Estimates, from a fitted model

Columns: ML-estimated zero-frequency dielectric constant; ML-estimated ε_∞; ML-estimated bulk modulus K [GPa]
Mn0.93Ni0.07S is 14.8 7.2 64
CoO4V is 9.9 5.5 85
Gd2Lu2O7 is 18.4 4.04 154
Al2NiS4 is 9.5 6.0 52
Ir2MnO9Sr3 is 19.7 7.7 167
Ba2In2O12Sb2Te is 13.6 3.67 88
O6TeV2 is 20.8 5.4 77
Sr8Ho2SiSn2O9 is 16.0 5.5 66